Properties predicted by machine learning for materials that may not exist (not first-principles results).

With ML-HSE06 hybrid DFT, we obtain for MgCdS2 (space group C2/m, monoclinic) an estimated energy gap of 2.55 eV.

With ML-HSE06 hybrid DFT, we obtain for Lu2OS2 (space group P21/c) an estimated energy gap of 3.70 eV.

Calculations on TlHoW2O8 (space group C2/c, monoclinic) with ML-HSE06 hybrid DFT (remark: 4f levels left out) yield an estimated energy gap of 4.24 eV.

Calculations on In4Ge3O12 (space group P-1) with ML-HSE06 hybrid DFT yield an estimated energy gap of 3.13 eV.

With ML-HSE06 hybrid DFT, we obtain for LaCoB5O10 (space group P2_1/c, monoclinic) an estimated energy gap of 5.04 eV.

Calculations on NaPb2ReO6 (space group Pa-3, cubic) with ML-HSE06 hybrid DFT yield an estimated energy gap of 3.09 eV.

Calculations on La2B8O15 (space group P2/c, monoclinic) with ML-HSE06 hybrid DFT yield an estimated energy gap of 7.11 eV.

Calculations on HUF6 (space group R-3, rhombohedral) with ML-HSE06 hybrid DFT yield an estimated energy gap of 4.19 eV.